Surrogate-model predictions

Task: estimate the ML-predicted r²SCAN+rVV10 result for tetragonal tantalum dioxide (100) grown on CsCl-type SmRh (110).
Answer: work of separation 1.9 J/m²

Task: estimate the ML-predicted r²SCAN+rVV10 result for rhombohedral bismuth (011̄2) grown on rhombohedral PdCoO₂ (0001).
Answer: work of separation 3.2 J/m²

Task: estimate the ML-predicted r²SCAN+rVV10 result for cubic BaMoO₃ (111) grown on fcc platinum (110).
Answer: work of separation 4.2 J/m²

Q: What does ML-predicted r²SCAN+rVV10 give for trigonal hafnium disulfide (0001) grown on tin selenide (010) [Cmcm]?
A: The work of separation is 0.4 J/m².

Task: estimate the ML-predicted r²SCAN+rVV10 result for body-centered tetragonal indium (110) grown on monoclinic Pd₅B₂ (100).
Answer: work of separation 2.8 J/m²

Q: What does ML-predicted r²SCAN+rVV10 give for cubic strontium titanate (100) grown on tetragonal silver aluminum sulfide (101)?
A: The work of separation is 0.9 J/m².

Task: estimate the ML-predicted r²SCAN+rVV10 result for P4/mmm MnPt(101) on R-3m Ti5Al2C3(0001).
Answer: work of separation 4.3 J/m²

Task: estimate the ML-predicted r²SCAN+rVV10 result for Pu2C3-type yttrium sesquicarbide (110) grown on cubic yttrium hexaboride (110).
Answer: work of separation 2.9 J/m²

Q: What does ML-predicted r²SCAN+rVV10 give for kesterite CZTS (100) grown on scheelite calcium tungstate (001)?
A: The work of separation is 0.4 J/m².

Q: What does ML-predicted r²SCAN+rVV10 give for tetragonal iron platinum (001) grown on cubic YPd₃ (111)?
A: The work of separation is 3.3 J/m².

Task: estimate the ML-predicted r²SCAN+rVV10 result for trigonal zirconium ditelluride (0001) grown on triclinic Bi₄O₇ (010) (remark: this method failed a lab check: work of separation).
Answer: work of separation 0.3 J/m²

Q: What does ML-predicted r²SCAN+rVV10 give for orthorhombic Zr₂Se (100) grown on tetragonal hafnium dihydride (101)?
A: The work of separation is 1.8 J/m².